## Mo-Al-Ir glass (20 at.% Al and 16 at.% Ir, balance Mo)
ML-DFT-r2SCAN results
remark: a learned potential made the glass
volumetric mass density: 10.4 g/cm3

## Sr6Sc3Sn3O7 (R-3), (01-12) surface
an ML model of the study of adsorption in HSE06+D4 (starting from r²SCAN's structures) results
HSE06-D4 adsorption energy of CH3: 0.2 eV